Rough figures, taken from calculations and perturbed at random.

For a La–La defect pair (LaSr–LaSr) in antiferrodistortive strontium titanate (remark: sensitive to the host's soft mode; the perfect host can distort, which the reference lacks), the binding energy (neutral pair from neutral constituents, energy cost of separating the pair) at the approximate HSE06 level of theory is -0.13 eV.
The binding energy (neutral pair from neutral constituents, energy cost of separating the pair) obtained with approximate HSE06 for a N–vacancy defect pair (NO–VLa) in hexagonal lanthanum oxide (P-3m1) (remark: the host may rearrange around N_O–v_La(0); the host may rearrange around v_La(0)) is 3.63 eV.
The predicted shift in the Schottky barrier for electrons for a-Ti0.33Si0.67/Si (contact sample 2, dopant: P_Si, plane 3, site 1, NN: 4 Si), using approximate r²SCAN (VASP, relaxed, cells: 2), is -0.49 eV.
Our approximate r²SCAN+rVV10 with HSE06 band edges estimate of the Schottky barrier to the conduction band for a Ta(111) contact to HfS2 monolayer (remark: the sheet didn't stay whole; this method failed a lab check: a barrier's change between two contacts, against spectra) is 0.32 eV.
The approximate HSE06 + SOC data give the conduction-band offset (AlP0.8125Sb0.1875 minus GaP0.5Sb0.5) for GaP0.5Sb0.5/AlP0.8125Sb0.1875 on AlP0.8125Sb0.1875(110) as about -0.10 eV.
The predicted conduction-band offset (AlAs0.5P0.5 minus Al0.6875Ga0.3125As0.5P0.5) for the Al0.6875Ga0.3125As0.5P0.5/AlAs1−xPx (x = 0.5) heterojunction on a (001) AlAs0.8125P0.1875 substrate, using approximate HSE06 + SOC, is about 0.04 eV.
Estimated W_sep for Pmn21 Cu2MgSiSe4(110) on Pmc21 AlGaN2(010) [wurtzite (10-10)] (approximate r²SCAN+rVV10): about 0.8 J/m².
